1. hexagonal YHf2Zn6 in P6/mmm, no. 191: ML-r2SCAN meta-GGA lowest plasma frequency 3.64 eV
2. trigonal Al3GeSe2 in P31m, no. 157: ML-r2SCAN meta-GGA lowest plasma frequency 1.20 eV
3. hexagonal NiBi in P63/mmc, no. 194: ML-r2SCAN+rVV10 lowest plasma frequency 5.80 eV
4. rhombohedral ZrSnBi2 in R-3m, no. 166: ML-r2SCAN meta-GGA lowest plasma frequency 3.57 eV